# Predictions of a model fitted to DFT for materials that may not exist

ML-r2SCAN+rVV10 with HSE06 band edges run on F-43m CdS (110)/I-42d AgInTe2 (110) stack finished: valence-band offset (CdS minus AgInTe2) = -1.2 eV